Learned estimates of DFT results (not calculations)

ML-r2SCAN meta-GGA run on ZrW2O8 (Pmn21) finished: birefringence = 0.04
ML-HSE06 hybrid DFT run on Ca3Ga2Si3O12 (Ia-3d) finished: birefringence = 0.00
ML-r²SCAN and r²SCAN+rVV10 run on K2Ra3(CO3)3F2 (P63/mmc) finished: birefringence = 0.11
ML-HSE06 hybrid DFT run on Co(SmF4)F (C2/c) finished: birefringence = 0.03
ML-r2SCAN meta-GGA run on RbCr(CO3)(OH)2 (P-1) finished: birefringence = 0.21
ML-HSE06, on the structure from r²SCAN+U, of the electrons alone, at long wavelengths run on Ba8Ti9As8S24O24 (Pm) finished: birefringence = 0.29
ML-r2SCAN meta-GGA run on CsBF4 (Pnma) finished: birefringence = 0.00
ML-r²SCAN and r²SCAN+rVV10 run on CdGa2Te3Se (P1) finished: birefringence = 0.06